ML-DFT-r2SCAN predicts that a-Fe0.7Hf0.18B0.12 (remark: a learned potential made the glass; the modulus is about 15% above a fully relaxed glass's) has a Young's modulus of elasticity of 139 GPa.
ML-r2SCAN+rVV10 predicts that C10H8Cl2N2Zn (C2/c, No. 15) has an effective mass (holes) of 5.4 m_0.